Properties predicted by machine learning for materials that may not exist (not calculations).

We ran ML-r²SCAN on the interface between Pd₅B₂ and c-BN(110) and found that its interface energy is 3.80 J/m².
We ran ML-r²SCAN on Ni2Ge on GaN(000-1) and found that its interface energy is 1.76 J/m².
We ran ML-r²SCAN on the interface between Zr₂Ga and AlGaAs₂(001) and found that its interface energy is -0.06 J/m².
When the interface between Pd₃B and AlP(110) is calculated with ML-r²SCAN, the interface energy is 0.40 J/m².
When the interface between YIn and diamond(001) is calculated with ML-r²SCAN, the interface energy is 3.08 J/m².
We ran ML-r²SCAN on the interface between Mo₂C and GaN(0001) and found that its interface energy is 1.16 J/m².
When the interface between Nb₃Os and ZnO(0001̄) is calculated with ML-r²SCAN, the interface energy is -1.30 J/m².
We ran ML-r²SCAN on PtBi on BAs(001) and found that its interface energy is 0.45 J/m².
We ran ML-r²SCAN on the interface between LaB₆ and β-Ga₂O₃(2̄01) and found that its interface energy is -1.67 J/m².
When the interface between Pt₃Si and N-terminated diamond(110) is calculated with ML-r²SCAN, the interface energy is 5.01 J/m².
When the interface between Mg₂La and 3C-SiC(001) is calculated with ML-r²SCAN, the interface energy is 1.38 J/m².
When the interface between ZrSi and InAlP₂(001) is calculated with ML-r²SCAN, the interface energy is 0.35 J/m².
When the interface between Pd₂Ga and InAlP₂(001) is calculated with ML-r²SCAN, the interface energy is 0.79 J/m².
When ErH2 on Cd2SeTe(110) is calculated with ML-r²SCAN, the interface energy is -0.42 J/m².
We ran ML-r²SCAN on Ag3In on Ge(001) and found that its interface energy is 0.71 J/m².
When CoSn2 on AlN(10-10) is calculated with ML-r²SCAN, the interface energy is 2.01 J/m².
We ran ML-r²SCAN on the interface between VNi₂ and O-terminated diamond(001) and found that its interface energy is -2.68 J/m².
We ran ML-r²SCAN on the interface between Ti₃SiC₂ and BeTe(110) and found that its interface energy is -0.63 J/m².
When TiH2 on ZnO(000-1) is calculated with ML-r²SCAN, the interface energy is -2.99 J/m².
When the interface between Rh and InAlP₂(001) is calculated with ML-r²SCAN, the interface energy is -1.17 J/m².
When the interface between FeSn and InP(001) is calculated with ML-r²SCAN, the interface energy is 1.13 J/m².
We ran ML-r²SCAN on HfPt3 on InP(001) and found that its interface energy is 1.02 J/m².
We ran ML-r²SCAN on the interface between RhGe and 4H-SiC(0001) and found that its interface energy is 1.40 J/m².
We ran ML-r²SCAN on the interface between Ni₃Si and InAlAs₂(001) and found that its interface energy is 1.27 J/m².